According to ML-r2SCAN+rVV10 shifted to the HSE06 gap, SrIn6Sn2Cl24 (space group #2) has a long-wavelength Δn of 0.037. At the ML-r2SCAN+rVV10 level, As2Te3 (space group P-3m1) shows a vibrational Helmholtz free energy at 298 K of -62 meV atom⁻¹.